Estimated by a model fitted to DFT

When δ-NbN(100) on top of HgCdTe2(100) [zincblende (110)] is calculated with surrogate r2SCAN+rVV10 (remark: this method failed a lab check: work of separation), the interface separation energy is 0.94 J m-2. When SrHfO3(010) on top of KH(100) is calculated with surrogate r2SCAN+rVV10, the interface separation energy is 1.62 J m-2. We ran surrogate r2SCAN+rVV10 on Au(111) on top of V2C(010) and found that its interface separation energy is 3.22 J m-2. When Fe2B(101) on top of Zr3O(11-23) is calculated with surrogate r2SCAN+rVV10, the interface separation energy is 4.17 J m-2. We ran surrogate r2SCAN+rVV10 on rhombohedral Al2O3(01-12) on top of IrF3(10-11) and found that its interface separation energy is 1.72 J m-2. When the ZrO2(110) (polar orthorhombic hafnia type)–Pb(111) interface is calculated with surrogate r2SCAN+rVV10 (remark: this method failed a lab check: a work of adhesion's change between two substrates), the work of interfacial separation per unit area is 0.64 J m-2. We ran surrogate r2SCAN+rVV10 on Ti4O5(100) on top of In(101) and found that its interface separation energy is 1.51 J m-2. We ran surrogate r2SCAN+rVV10 on Pb(111) on TaN(10−11) (ε-TaN structure) (remark: this method has passed no lab check, and failed one on pairs that react) and found that its work of interfacial separation per unit area is 1.48 J m-2.